Estimates, from a fitted model

For each compound: ML-estimated Debye temperature [K]; ML-estimated thermal conductivity κ [W/(m K)]; ML-estimated formation enthalpy [eV/atom]; ML-estimated Young's modulus [GPa]; ML-estimated bulk modulus [GPa]
Ca5In4Bi5 160, 10.8, -0.61, 47.8, 37
SrSn2Pt 207, 17.7, -0.76, 73, 70
Ti3InCN 558, 16.8, -1.1, 273, 190
Mn3Ge2Se6 196, 2.73, -0.60, 47.4, 38
PSe1.51S0.49 156, 2.09, -0.21, 20.1, 13
Na2Cr3Sb3 (P-6m2) 202, 4.05, -0.22, 46.5, 39
Ir0.91Se1.7Mn0.3 225, 3.07, -0.44, 101, 100
Hf1.46Ga1.54Fe2 346, 7.1, -0.42, 187, 150
CaCu1.75P1.9Ta0.1 345, 20.6, -0.70, 129, 90
TmTlCo4 269, 12.2, -0.16, 127, 130
SmSiPt 258, 7.5, -1.2, 127, 140
CsBi0.98Sc0.02Se0.8S0.6Te0.6 146, 0.348, -0.77, 32.1, 24
Ta4Tc2Te8 160, 1.76, -0.46, 64, 49
CoSnSe3 201, 2.72, -0.41, 53, 37
LaCoAsN 356, 6.6, -1.0, 141, 110
Y3Ge 277, 2.12, -0.62, 92, 57